formula & symmetry & case & functional & remark & result \\
\hline
(110) AuIn₂I₅ surface & C2/m, No. 12 & - & ML-r2SCAN & - & surface energy 0.07 J/m2 \\
Cd₂GeP₄ & Pnma, No. 62 & substitutional B on the P site, growth conditions most conducive to defect formation & ML-r²SCAN with HSE06 band edges & further charges may be stable & formation energy with Fermi level in mid gap 2.33 eV \\
Hg₂La₃Ca₃O₄ & P-4, No. 81 & - & ML-HSE06 & - & predicted band gap 0.00 eV \\
LaSc2CoO6 & P-1 & at 300 K & ML-r²SCAN+U & - & isotopically pure lattice thermal conductivity 5.6 W/(m K) \\